A fitted model's guesses.

When Zr2TiPdSe (No. 139) is calculated with ML-DFT (r2SCAN), the reflectance trough wavelength is 444 nm.
We ran ML-DFT (r2SCAN) on Tl2InAsRhPb2 (P3m1) and found that its magnetic moment is 0.000 μB/atom.
We ran ML-DFT (r2SCAN) on Ti2Mn3Cu3 (No. 72) and found that its density is 6.76 g cm⁻³.
We ran ML-r2SCAN+rVV10 on thortveitite-type In2Si2O7(110)/hexagonal AlN(11-20) and found that its shortest distance across the interface is 1.81 Å.